Approximate values from a learned model:

lanthanum copper germanide LaCuGe [Pnma]
functional: ML-DFT (r2SCAN)
bare plasma frequency ωpl: 1.5 eV

intermetallic AlMg₆Pd₄ [P-6m2]
functional: ML-DFT (r2SCAN)
bare plasma frequency ωpl: 5.3 eV

intermetallic Mg₅NiAg₂ [Pbam]
functional: ML-DFT (r2SCAN)
plasma energy ħω_p (r2SCAN): 6.0 eV

intermetallic Au₂Ir₃ [P4/mmm]
functional: ML-DFT (r2SCAN)
bare plasma frequency ωpl: 6.2 eV